Values estimated by a neural network for known or invented materials

Within ML-rev-vdW-DF2, TeH9S2F6 in P21/c is found to have a heat of formation of -1.03 eV/atom.

amorphous phosphorus-tellurium-selenium-sulfur (12 at.% P, 59 at.% Te, 23 at.% Se and 6 at.% S) was studied in ML-r²SCAN+rVV10 (remark: a learned potential made the glass), where its volumetric mass density equals 4.98 g cm⁻³.

Within ML-r²SCAN, 6H-Ba3CoIr2O9 is found to have a heat of formation of -1.94 eV/atom.

monoclinic KLaGeS4 in P2_1 was studied in ML-r²SCAN+rVV10, where its hole effective mass equals 1.10 m_0.

Ni3Zr on amorphous ZrO2 was studied in ML-r²SCAN (remark: a learned potential made the glass), where its unrelaxed interfacial separation energy per unit area equals 2.97 J/m^2.

the Zr-terminated SrZrO3(101)–Sn(100) interface was studied in ML-r²SCAN+rVV10 (remark: this method failed a lab check), where its work of separation W_sep equals 0.70 J/m^2.

Within ML-r²SCAN, a-Al38Si2.9O52.1N7.1 (remark: a learned potential made the glass) is found to have a static dielectric constant ε0 of 8.6.

a trigonal Sr3HfTiGeO9(11-20) slab in P3m1 was studied in ML-r²SCAN+U, where its γ_surf equals 1.34 J/m^2.

Within ML-r²SCAN, amorphous Si72Te17Ni11 oxide (remark: a learned potential made the glass) is found to have a static dielectric constant ε0 of 5.59.

A phosphorus monovacancy in hexagonal BaLiP in P6_3/mmc was studied in ML-HSE (remark: further charges may be stable), where its (0/+) defect level above the top of the valence band equals 1.49 eV.

Within ML-r²SCAN+rVV10 with HSE06 band edges, monoclinic Y2SiO5(10-1) with a tetragonal SrNb4O6(001) overlayer (remark: this method failed a lab check) is found to have an n-type SBH of 1.94 eV.

amorphous germanium-silicon-tellurium (13 at.% Ge, 25 at.% Si and 62 at.% Te) was studied in ML-r²SCAN+D3 (remark: a learned potential made the glass), where its predicted band gap excluding tail states equals 1.20 eV.

Antisite magnesium on the nitrogen sublattice in monoclinic Ca7Mg2N6 in C2/m was studied in ML-r²SCAN with HSE06 band edges (remark: further charges may be stable), where its (−/0) defect level above the top of the valence band equals 2.05 eV.

Within ML-r²SCAN with hybrid band edges, amorphous Sc0.6In0.4O1.29N0.14 on 4H-SiC (remark: a learned potential made the glass; this method failed a lab check) is found to have a conduction-edge offset (insulator relative to the semiconductor) of -1.03 eV.

hafnium boron oxynitride glass (B/(Hf+B) = 0.13, N/(N+O) = 0.08) was studied in ML-r²SCAN with HSE06's shift (remark: a learned potential made the glass; this method failed a lab check), where its predicted optical band gap (Tauc) equals 4.60 eV.

Within ML-DD-RSH-CAM with spin-orbit coupling, orthorhombic MgNiO3 in I222 is found to have a predicted energy band gap of 3.23 eV.